# Learned estimates of DFT results for known or invented materials

We ran ML-r2SCAN meta-GGA on yttrium oxide sulfide (P63/mmc) (at 300 K) and found that its lattice contribution to thermal conductivity in the isotopically pure limit is 16.2 W m⁻¹ K⁻¹.

We ran ML-r2SCAN meta-GGA on SrMg2Hg2 (P-4m2) and found that its estimated bandgap is 0.00 eV.

When the (01-18) surface of HfTh3Ti3Ni3Bi6 (R3m) is calculated with ML-r²SCAN+rVV10, the surface energy σ is 1.32 J m-2.

We ran ML-r2SCAN meta-GGA on Ag5PtSc6(010) (Immm) and found that its E_vac − E_F is 3.62 eV.